Estimated by a model fitted to DFT

Q: What does surrogate r²SCAN+rVV10 give for the HfSe3(001)/LaSeF(10-10) interface?
A: The work of separation is 0.3 J/m².

Q: What does surrogate r²SCAN+rVV10 give for P63/mmc Lu(0001) on Pm-3m AuZn(100)?
A: The work of separation is 3.7 J/m².

Q: What does surrogate r²SCAN+rVV10 give for the Mo2N(001)/AlO2H(100) interface (remark: this method failed a lab check: work of separation)?
A: The work of separation is 1 J/m².

Task: estimate the surrogate r²SCAN+rVV10 result for the CaGa4O7(20-1)/CaPdF6(11-20) interface.
Answer: work of separation 0.8 J/m²

Task: estimate the surrogate r²SCAN+rVV10 result for the PtS(101)/KInTe2(110) interface.
Answer: work of separation 1 J/m²

Q: What does surrogate r²SCAN+rVV10 give for the PdCoO2(0001)/Gd2BiO2(001) interface?
A: The work of separation is 5.4 J/m².

Q: What does surrogate r²SCAN+rVV10 give for the SrAgP(10-12)/KCl(100) interface?
A: The work of separation is 0.5 J/m².

Q: What does surrogate r²SCAN+rVV10 give for I4/m Nb5Te4(100) on Pmn21 Ag3AsS4(010) (remark: this method failed a lab check: work of separation)?
A: The work of separation is 0.5 J/m².

Q: What does surrogate r²SCAN+rVV10 give for the PtIn2(111)/SrWO4(001) interface (remark: this method failed a lab check: work of separation)?
A: The work of separation is 0.5 J/m².

Q: What does surrogate r²SCAN+rVV10 give for the FeP2(101)/GaSb(110) interface?
A: The work of separation is 1.1 J/m².

Task: estimate the surrogate r²SCAN+rVV10 result for the NiSb2(010)/LiBr(100) interface (remark: this method failed a lab check: work of separation).
Answer: work of separation 0.2 J/m²

Task: estimate the surrogate r²SCAN+rVV10 result for P63/mmc Zr(10-10) on Pm-3n Nb3Pt(110).
Answer: work of separation 4.3 J/m²

Task: estimate the surrogate r²SCAN+rVV10 result for the AgInSe2(110)/OsSb2(010) interface.
Answer: work of separation 1.1 J/m²

Task: estimate the surrogate r²SCAN+rVV10 result for Fm-3m NdN(100) on I-42d CuGaS2(103).
Answer: work of separation 1 J/m²

Q: What does surrogate r²SCAN+rVV10 give for the Pt(111)/cubic SrZrO3(100) interface (remark: this method failed a lab check: work of separation)?
A: The work of separation is 1.6 J/m².

Q: What does surrogate r²SCAN+rVV10 give for Fd-3m LuRh2(110) on Fm-3m Au(110)?
A: The work of separation is 3.6 J/m².

Task: estimate the surrogate r²SCAN+rVV10 result for the Lu(0001)/CaZn2As2(0001) interface (remark: this method failed a lab check: work of separation).
Answer: work of separation 2.3 J/m²

Q: What does surrogate r²SCAN+rVV10 give for Pnma NiSi(001) on P213 PdGa(110)?
A: The work of separation is 3.2 J/m².

Q: What does surrogate r²SCAN+rVV10 give for the SiC2N4(100)/Rb2HgO2(001) interface?
A: The work of separation is 0.4 J/m².

Q: What does surrogate r²SCAN+rVV10 give for F-43m AlAs(110) on Pbca PdSe2(001)?
A: The work of separation is 0.4 J/m².

Q: What does surrogate r²SCAN+rVV10 give for the LaSe(100)/LaSb(100) interface?
A: The work of separation is 0.8 J/m².

Task: estimate the surrogate r²SCAN+rVV10 result for Pbcn V2C(010) on P63/mmc Mg(0001).
Answer: work of separation 2.6 J/m²

Task: estimate the surrogate r²SCAN+rVV10 result for Fm-3m PtIn2(111) on P63/mcm Ta5N6(0001).
Answer: work of separation 2.2 J/m²

Task: estimate the surrogate r²SCAN+rVV10 result for the ZrPtGe(001)/AlGaAs2(100) [zincblende (110)] interface (remark: this method failed a lab check: work of separation).
Answer: work of separation 1.8 J/m²